Provenance: each value below was estimated by a machine-learned model emulating the named method, and none was calculated or measured. Some random noise has been added.

The dopant segregation energy (best interface site relative to the semiconductor interior, negative if the interface is preferred) that ML-estimated r2SCAN meta-GGA assigns to an interstitial N atom where NiGe meets Si(111) (remark: an idealized interface) is about -1.9 eV.
For anti-rutile-structured Ti2N(111) covered first with Cr at a coverage of 1.07 ML and then with Mg(0001) (remark: this method has passed no lab check, and failed one on pairs that react), the ML-estimated r2SCAN+rVV10 relaxed separation work is about 2.63 J/m2.
If you need the interfacial segregation energy (energy at the preferred interface site, taking the semiconductor interior as zero) for an extra Na atom between lattice sites at the interface that Si(110) forms with Nb3Rh (remark: an idealized interface), ML-estimated r2SCAN meta-GGA gives -0.71 eV.
Our ML-estimated r2SCAN meta-GGA estimate of the relaxed separation work (lower of the values for leaving the impurity on the film or on the substrate) for the NiAl(110)/MnP-structured NiSi(111) boundary decorated with 5.3 Ti atoms per square nanometre (remark: not checked against measurements) is about 2.47 J/m2.
Based on ML-estimated r2SCAN meta-GGA, the interfacial segregation energy (energy at the preferred interface site, taking the semiconductor interior as zero) for In on the Si sublattice at the buried interface of RhSi-covered Si(100) (remark: an idealized interface) is estimated at about -1.9 eV.
For a complex of interstitial Ru and interstitial Cu in zinc-blende SiGe (an ordered alloy), the binding energy (positive if they attract) (between neutral defects) expected from ML-estimated HSE06 hybrid DFT is about 0.5 eV.
For the defect binding energy (pair and separate parts all uncharged, positive means bound) for monolayer MoTe2 with a single Hf adatom sitting right next to Bi substituting for Te, the ML-estimated HSE06 hybrid DFT value is about 1.26 eV.
For the binding energy (positive if they attract) (between neutral defects) of interstitial F next to interstitial Ni in 2H-MoS2 (P63/mmc), ML-estimated HSE06 hybrid DFT yields 1.41 eV.
ML-estimated HSE06 hybrid DFT puts the E_bind (neutral pair from neutral constituents, > 0 is attractive) for a complex of a native B interstitial and interstitial Fe in zinc-blende boron nitride at 2.3 eV.
Evaluating the binding energy of the complex for neutral defects (energy released on pairing) for a complex of the O vacancy and a Ni-on-La substitution in hexagonal La2O3 with ML-estimated HSE06 hybrid DFT gives about 1.5 eV.
Evaluating the relaxed separation energy per unit area for Tl(0001)/rock salt-structured TaC(001) with 3.0e14 atoms/cm² of F between film and substrate (remark: this method has passed no lab check, and failed one on pairs that react) with ML-estimated r2SCAN+rVV10 gives 0.9 J/m2.
For reference, the ML-estimated r2SCAN meta-GGA dopant segregation energy (best interface site relative to the semiconductor interior, negative if the interface is preferred) for the Li interstitial at the buried interface of Zr0.7La0.3O1.85-covered Si(100) (remark: an idealized interface; a learned potential made the glass) is -1.7 eV.
Evaluating the interstitial detachment energy (cost of moving the added interstitial far from the cluster, all species neutral) for a vacant site bordered by three P in substitutional positions in diamond cubic Si (Fd-3m) with a single Mo interstitial attached with ML-estimated HSE06 hybrid DFT gives about 2.6 eV.
Density functional theory with ML-estimated r2SCAN meta-GGA puts the segregation energy for the Al_i defect at the interface between NbGe2 (CrSi2 type) and Si(111) (remark: an idealized interface) at about -3.0 eV.
For the complex binding energy for neutral pair from neutral constituents (energy cost of separating the pair) for a pair made of a Se-for-O substitution and the Al interstitial (Se_O–Al_i) in zircon (ZrSiO4), the ML-estimated HSE06 hybrid DFT value is 0.04 eV.
With ML-estimated r2SCAN meta-GGA, the separation energy per unit area (after relaxation, impurity kept on the side that minimizes the energy) for an overlayer of Ta(110) on wurtzite-structured BeO(11-20) with P at an areal density of 9.0 nm^-2 at the buried interface (remark: not checked against measurements) is 0.2 J/m2.
In ML-estimated r2SCAN meta-GGA, the segregation energy (final minus initial energy as the dopant leaves the semiconductor interior for the best interface site) associated with Be occupying one Si site at the interface of AuCu3 (relaxed from COD 9013496) on Si(100) (remark: an idealized interface) is about -1.9 eV.
